## KBaRuH6 (Immm)
ML-r²SCAN results
elastic constant C13: 19 GPa

## Mg2FeTaS6 (P21/m)
ML-r²SCAN+U results
energy of the next same-spin conduction band above the lowest conduction band: 0.04 eV

## RhZnAl2 (P63mc), neutral Al monovacancy, in the aluminum-rich limit
ML-r²SCAN results
change in net magnetisation: 0.00 μ_B

## Li16CaMg7Si8Te32 (P-1)
ML-r²SCAN shifted to the HSE06 gap results
direct optical absorption onset E_onset at 1 μm⁻¹: 2.72 eV